Surrogate-model predictions

ML-hybrid DFT (HSE06) run on baddeleyite (ZrO2), B–Fe complex (B_Zr–Fe_i) finished: binding energy (positive if they attract) (Fermi level at mid-gap) = 1.62 eV
estimated hybrid DFT (HSE06) run on α-quartz SiO2 [P3221], Ag on Si's site next to P on O's site finished: binding energy (positive if they attract) (Ag_Si(+1) + P_O(+2) → Ag_Si–P_O(+3)) = 8.26 eV
surrogate hybrid DFT (HSE06) run on 3C-SiC [F-43m], Ti–Na complex (Ti_Si–Na_i) finished: binding energy (positive if they attract) (Fermi level at mid-gap) = 0.27 eV
ML-predicted hybrid DFT (HSE06) run on zinc-blende GaAs, Mg–Sr complex (Mg_Ga–Sr_Ga) finished: binding energy (positive if they attract) (Mg_Ga(-1) + Sr_Ga(+1) + h⁺ → Mg_Ga–Sr_Ga(+1)) = 0.38 eV
estimated hybrid DFT (HSE06) run on monoclinic Ga2O3, Fe–Ni complex (Fe_Ga–Ni_i) finished: binding energy (positive if they attract) (between neutral defects) = 0.43 eV
ML-hybrid DFT (HSE06) run on HfZrO4 [Pc], Al–Be complex (Al_Zr–Be_Zr), modeled as an ordered alloy finished: binding energy (positive if they attract) (Fermi level at the host's own trapped hole's level) = 1.06 eV
estimated hybrid DFT (HSE06) run on rhombohedral perovskite LaAlO3, B–vacancy complex (B_Al–V_La) (remark: shallow levels aren't counted) finished: transition level above valence band (-1/-2) = 1 eV
surrogate hybrid DFT (HSE06) run on corundum (Al2O3), Cu–F complex (Cu_i–F_i) (remark: shallow levels aren't counted) finished: transition level below conduction band (0/-2) = 0.57 eV
estimated hybrid DFT (HSE06) run on wurtzite BeO, In–C complex (In_Be–C_i) finished: binding energy (positive if they attract) (between neutral defects) = 3.49 eV
estimated hybrid DFT (HSE06) run on hexagonal La2O3 [P-3m1], N on O's site next to interstitial N finished: binding energy (positive if they attract) (N_O(+4) + N_i(+2) → N_O–N_i(+6)) = 0.31 eV
ML-predicted hybrid DFT (HSE06) run on beta-Si3N4 [P63/m], S on N's site next to Zr on Si's site (remark: shallow levels aren't counted) finished: transition level below conduction band (+1/0) = 2.39 eV
estimated hybrid DFT (HSE06) run on HfO2 [Pca21], Lu on Hf's site next to interstitial Co (remark: shallow levels aren't counted) finished: transition level above valence band (+1/0) = 3.02 eV